Values estimated by a neural network for known or invented materials

- Ag2CaTe2 (P-3m1, No. 164), Te–Ag antisite pair, charge: 0: ML-r2SCAN+rVV10 energy to exchange two nearby atoms 3.63 eV
- HfSi2 (Cmcm), (001) surface: ML-r²SCAN work function 4.33 eV
- Zr8Mn2Ga5Si3 (I41/acd): ML-r²SCAN plasma frequency 1.48 eV
- NiNd2SiO6 (P21/c, No. 14): ML-r2SCAN+U and HSE06 static dielectric constant 17.3
- Si0.55In0.25Ga0.16Y0.04O1.78 glass: ML-r2SCAN+rVV10 (remark: a learned potential made the glass) formation energy -2.56 eV/atom
- SnAg2Te2S (Cc, No. 9), neutral S vacancy, in the sulfur-rich limit: ML-r²SCAN formation energy 1.38 eV
- NpBa2O4 (I4/mmm, No. 139): ML-r²SCAN shear modulus 44.3 GPa
- CuSe2 on Ge(110): ML-r2SCAN with HSE06 band edges (remark: this method failed a lab check) electron barrier 0.44 eV
- NaSbO3 (P21/c, No. 14), neutral O vacancy, in the oxygen-rich limit: ML-r2SCAN+U formation energy 3.10 eV
- CaCN2 (R-3m, No. 166), H at an interstitial site, at the allowed chemical potentials that minimize its formation energy: ML-r2SCAN with HSE06 band edges (remark: further charges may be stable) formation energy with Fermi level in mid gap 2.17 eV
- hexagonal BeO(10-10)/orthorhombic Cr3C2(101): ML-r2SCAN+rVV10 (remark: this method failed a lab check) work of separation 1.69 J/m²
- CuZn(110)/rutile-type TiO2(110) stack: ML-r2SCAN+rVV10 (remark: this method failed a lab check) work of separation 1.07 J/m²
- AlGa2Si15Pd9(021) slab (P2, No. 3): an ML model of the study of adsorption in HSE06 (starting from r2SCAN's structures) adsorption energy of H2O by HSE06 -0.72 eV
- InPd4Ge3 (R3, No. 146): ML-r2SCAN+rVV10 formation energy -0.39 eV per atom
- YSeF (P21/c, No. 14), Fe replacing Y: ML-r2SCAN with HSE06 band edges (remark: further charges may be stable) transition level above valence band (0/-1) 1.18 eV
- GaAsSb (Sb fraction 0.75)/GaAs heterojunction, strained to GaAs (001): ML-HSE06 + spin-orbit coupling (remark: this method failed a lab check) electron barrier from the first layer into the second -0.18 eV
- Zr2CrIn2S6 (C2/m, No. 12): ML-r2SCAN+rVV10 shear modulus 21.7 GPa
- CdTl3Sc3O5F4 (P21212, No. 18): ML-r2SCAN+rVV10 shear modulus 35.5 GPa
- InLaSrO4 (Pmc21, No. 26), at 300 kelvin: ML-r²SCAN isotopically pure lattice thermal conductivity 3.4 W/(m K)
- B7AlAs8 (F-43m, No. 216), Si replacing As: ML-HSE (remark: further charges may be stable) transition level above valence band (0/-1) 0.07 eV
- ordered Cd0.5Zn1.5PN3(011) slab (P21, No. 4): ML-r2SCAN+rVV10 ionization energy 5.03 eV
- Mo2IrC (P63/mmc), (10-10) surface: ML-RPBE adsorption energy of H by RPBE -0.68 eV
- GaNaGeO4 (R3, No. 146): ML-HSE electronic permittivity 2.61
- MoN/H-terminated diamond(111) stack: ML-r2SCAN with HSE06 band edges (remark: this method failed a lab check) electron barrier 4.70 eV